A fitted model's guesses.

Cu3Co on amorphous HfSiO4
functional: ML-r²SCAN
remark: a learned potential made the glass; this method failed a lab check
effective work function: 4.29 eV

Ni₇₈Sc₅B₁₇ metallic glass
functional: ML-r²SCAN
remark: a learned potential made the glass; the modulus is about 15% above a fully relaxed glass's
Young's modulus: 128 GPa

monoclinic K2 La2 Pa1 S6 (C2/m), (010) surface plane, from the bulk band edges
functional: ML-HSE06
ionization energy: 4.07 eV

YIr/Si(001) interface, with segregated Sb
functional: ML-r2SCAN with HSE06 band edges
remark: this method failed a lab check
electron barrier: 0.22 eV

monoclinic Lu3 O3 Sb1 (C2/m)
functional: ML-r²SCAN
electronic permittivity: 8.4

trigonal Ca3 Se2 Te1 (P-3m1)
functional: ML-r2SCAN+rVV10
shear modulus: 33.9 GPa

monoclinic Mn1 N24 Si17 (Pm)
functional: ML-HSE06
predicted band gap: 1.65 eV

monoclinic H4 O3 Si5 (P2₁/c)
functional: ML-r2SCAN+rVV10
shear modulus: 12.5 GPa